# Surrogate-model predictions

formula, symmetry, case, theory, remark, result
Nd4O4Se3, P-1, -, ML-r2SCAN+rVV10, -, static εr 19.9
GaTi₃B₈ (10-10) surface, P6/mmm, -, ML-r2SCAN, -, γ_surf 2.58 J/m^2
Zr₂₈.₅Ga₉.₅O₄₃.₄N₁₈.₆ glass, -, -, ML-r2SCAN, a learned potential made the glass, static dielectric constant 24.1
I-42d ZnGeP2(110) on Fm-3m Na2Se(110), -, -, ML-r2SCAN+rVV10, this method failed a lab check, ideal work of separation 0.63 J/m^2
GeBr2F10, P21/c, -, ML-r2SCAN+rVV10, -, conduction-band effective mass 3.2 m_0
Nowotny–Juza LiZnP (110) with a cubic HfW₂ (110) overlayer, -, -, ML-r2SCAN+rVV10, this method failed a lab check, ideal work of separation 3.15 J/m^2
ReCa₂C₂ (112) surface, Pnma, -, ML-PBEsol, -, γ_surf 1.15 J/m^2
SnTiRh₈Si₂, P1, -, ML-r2SCAN, -, incompressibility 224 GPa
Pb₂Cu₂UK₃S₇, C2/c, -, "ML-HSE06, on the structure from r2SCAN+rVV10", -, high-frequency dielectric constant (HSE06) 6.25
yttrium trifluoride (YF₃), P6₃/mmc, "(10-11) facet, from the bulk band edges", ML-r2SCAN, -, valence band maximum below the vacuum level 9.65 eV
Au₄Ir₃NiY₂, P-4m2, -, ML-r2SCAN, -, ħω_p 3.08 eV
GaAs (100) covered by Ni₃Al, -, -, ML-r2SCAN with HSE06 band edges, this method failed a lab check, electron injection barrier 0.66 eV
Ag₂B₂SeS₃, C2, -, ML-r2SCAN, -, direction-averaged phonon thermal conductivity of the isotopically pure crystal at 300 K from the Boltzmann transport equation with r2SCAN 1.33 W/(m·K)
TiZr₄Sc, P-1, -, ML-PBEsol, -, incompressibility 90 GPa
GaAs0.0625Sb0.9375/GaAs0.875P0.125 on CdS0.5Se0.5(001), -, -, ML-HSE06 + spin-orbit coupling, this method failed a lab check, hole barrier from the first layer into the second layer 0.47 eV
MAX-phase GaV₂N (10-10) surface, -, -, "ML-BEEF-vdW, on RPBE's structures", -, adsorption energy ΔE_H calculated with the BEEF-vdW functional -0.09 eV
Pd₄BiCo₂Mg₄, R-3, "Pd diffusion via vacancies, path: the easiest", ML-r2SCAN on a learned potential's paths, -, migration barrier 0.96 eV
Lu on diamond(110), -, -, ML-r2SCAN, -, interfacial energy γ 2.49 J/m^2
Ta-Si-O glass (cation ratio Ta:Si = 57:43), -, -, ML-r2SCAN, a learned potential made the glass, estimated energy gap including band tails 3.91 eV
crystalline LuN gate electrode on a-HfO₂, -, -, ML-r2SCAN, a learned potential made the glass; this method failed a lab check, effective metal work function 3.89 eV
Tc₂MoSi (112) surface, P4₂/mmc, -, ML-r2SCAN, -, work function Φ 4.41 eV
C₁₀H₁₁MnO₃, Pmm2, -, ML-r2SCAN+rVV10, -, hole effective mass mh* 18.4 m_0
ZnCd₂MgSe₄, I-4, vanadium substituting for Mg, ML-r2SCAN+rVV10 with HSE06 band edges, further charges may be stable, donor level (0/+) above Ev 1.64 eV
YBiSe3, R3m, -, ML-r2SCAN+rVV10, -, conduction-band effective mass 0.42 m_0